Rough figures, taken from calculations and perturbed at random.

For reference, the approximate r2SCAN energy of segregation to the interface from within Si0.75Ge0.25 for Cl in an interfacial interstitial site of the Si-on-Si0.75Ge0.25(001) heterostructure (areal density 1.66 × 10¹⁴ cm⁻²) (remark: the alloy is an ordered stand-in) is 0.0 eV.
The approximate r2SCAN+rVV10 with HSE06 band edges value of the conduction band lineup (MgAl2S4 measured from ZrSe3) for a bilayer with MgAl2S4 on top of ZrSe3 is about 1.84 eV.
The value we adopt for the approximate HSE06 (2-/4-) transition level above the valence band of Ba on Hf's site next to Mg on Hf's site in monoclinic HfO2 (P21/c) (remark: the host may rearrange around Ba_Hf–Mg_Hf(-2)) is about 2.59 eV.
Our approximate HSE06 estimate of the acceptor ionization energy (0/1-) for C on O's site next to Sr on Hf's site in HfZrO4 (Pc, an ordered alloy) is about 3.15 eV.
